Estimated by a model fitted to DFT

{"compound": "wurtzite GaN", "system": "C substituting for N paired with a Fe atom at an interstitial site", "method": "ML-estimated HSE06", "energy lowering upon pairing, C_N(0) + Fe_i(+2) → C_N–Fe_i(+2) [eV]": 1.81}
{"compound": "3C-SiC", "system": "Si-site H with an adjacent Si vacancy carrying total charge +1", "method": "ML-r2SCAN", "diffusion barrier [eV]": 3.98}
{"compound": "wurtzite ZnO", "system": "Li occupying one Zn site next to the Be_Zn substitutional defect", "method": "ML-HSE06", "remark": "shallow levels aren't counted", "0/-1 level relative to the VBM [eV]": 0.62}
{"compound": "Cu2O", "space_group": "Pn-3m", "system": "first-neighbour pair formed by Ga at a site normally held by Cu and one F atom in an interstitial position", "method": "ML-predicted HSE06", "remark": "shallow levels aren't counted", "transition level above valence band (0/-1) [eV]": 1.79}
{"compound": "zinc-blende CdTe", "system": "I_Te-Na_Cd pair", "method": "ML-estimated HSE06", "complex binding energy with E_F at the conduction band's bottom [eV]": 0.62}
{"compound": "zinc-blende ZnS", "system": "one Sn atom in place of a host Zn atom paired with O at an interstitial site at nearest-neighbour distance", "method": "ML-HSE06", "remark": "shallow levels aren't counted", "thermodynamic charge transition level (+2/0) from the valence band [eV]": 0.97}
{"compound": "polar orthorhombic HfO2", "system": "first-neighbour pair formed by a single Li interstitial and a single Te atom replacing O", "method": "ML-estimated HSE06", "complex binding energy for total charge -3 [eV]": 0.74}
{"compound": "monoclinic Ga2O3", "system": "iron replacing a gallium atom paired with tellurium replacing an oxygen atom", "method": "estimated HSE06", "remark": "shallow levels aren't counted", "0/-1 level relative to the VBM [eV]": 3.64}